Task: estimate the ML-DD-RSH-CAM result for nitrogen incorporated on the oxygen sublattice in lanthanum oxide (La2O3) (Ia-3, No. 206) (remark: further charges may be stable).
Answer: (−1/0) defect level above the top of the valence band 3.28 eV

Q: What does ML-HSE06 hybrid DFT give for lithium incorporated on the zinc sublattice in ordered ZnTe0.5Se0.5 (I-42d, No. 122) (remark: further charges may be stable)?
A: The (−1/0) defect level above the top of the valence band is 0.05 eV.